Throughout this document, values are a machine-learned model's estimates of what the named functional would produce, not calculations or measurements. Some random noise has been added.

The table lists the ML-estimated HSE binding energy (positive if they attract) (between neutral defects) for B on Ga's site next to La on Ga's site in zinc-blende GaSb (F-43m) as 0.05 eV.
The ML-estimated HSE data give the neutral-pair binding energy (positive when the pair is more stable than its separate neutral parts) for the scandium adatom adjacent to silicon substituting for Se in 1L MoSe₂ as 2.7 eV.
Note that the ML-estimated HSE association energy (positive = bound) for neutral pair from neutral constituents for the W–Na complex (W_C–Na_C) in diamond (C) is 4.47 eV.
The ML-estimated HSE number for the binding energy (neutral pair from neutral constituents, positive if bound) of a vacancy–Mg defect pair (VS–MgMo) in molybdenite (MoS2) (P63/mmc, no. 194) is 2.11 eV.
Note on the product of an added gold atom on top of the layer falling into a vacancy left by a missing S atom in 1L MoS₂: pair stabilization energy (energy saved by combining two neutral defects into a neutral complex) with ML-estimated HSE is 2.9 eV.
ML-estimated HSE binding energy (neutral pair from neutral constituents, positive if bound) for Bi on O's site next to P on Ce's site in ceria (CeO2) (Fm-3m): 6.3 eV.
With exchange and correlation described by ML-estimated HSE, the pairing energy for neutral defects (energy released on pairing) for interstitial Ag next to interstitial Cu in zinc-blende GaP (F-43m) is about 0.73 eV.
For an Au interstitial complexed with an O interstitial in wurtzite gallium nitride (P6_3mc, hexagonal), ML-estimated HSE gives the pairing energy for neutral pair from neutral constituents (positive if bound) as 1.43 eV.
Applied to the complex formed by a nickel atom occupying a silicon lattice site and a strontium atom occupying a silicon lattice site in 3C-silicon carbide (No. 216), ML-estimated HSE gives the binding energy (isolated defects minus complex) for neutral defects as 0.7 eV.
According to ML-estimated HSE, the binding energy Eb (energy cost of separating the pair) for neutral defects for Al on Cd's site next to Br on Te's site in zinc-blende CdTe (F-43m) equals about -0.08 eV.
System: Si on O's site next to Te on O's site in alpha-SnO (P4/nmm); functional: ML-estimated HSE; E$_{bind}$ (neutral defects, isolated defects minus complex): about -0.07 eV.
Checked the ML-estimated HSE binding energy (positive if they attract) (between neutral defects) for interstitial Na next to interstitial Pt in ceria (CeO2) (Fm-3m) and got 0.9 eV.
Next is the Si_La–Agᵢ pair in hexagonal lanthanum sesquioxide (#164), where ML-estimated HSE puts the pair binding energy for neutral defects (energy released on pairing) at about 0.53 eV.
For 1L WS₂ containing the As_W substitutional defect and one chromium atom adsorbed on the sheet as nearest neighbours, the association energy (energy released on pairing, with all species neutral) at the ML-estimated HSE level of theory is 5.2 eV.
The ML-estimated HSE binding energy E_b for neutral defects (isolated defects minus complex) for the complex formed by interstitial Ag and interstitial C in monoclinic gallium oxide is 1.53 eV.
The table lists the ML-estimated HSE binding energy (energy released when two neutral defects form a neutral pair) for an adsorbed vanadium atom directly beside phosphorus occupying one Se site in 1L WSe₂ as 1.31 eV.
